Formula; Symmetry; Functional; Remark; ω_max(Γ) [1/cm]
TiSn2PtO6; R3m; ML-HSE06; without LO-TO splitting; 755
Ba2SbI; R-3m, no. 166; ML-HSEsol; without LO-TO splitting; 121